{"compound": "hexagonal TiB2(10-12)/monoclinic As2Se3(010)", "method": "ML-r2SCAN+rVV10 with HSE06 band edges", "remark": "this method failed a lab check", "electron barrier [eV]": 1.2}
{"compound": "RbKAgP", "space_group": "#11", "method": "ML-r2SCAN+rVV10", "hole mass [m_e]": 3}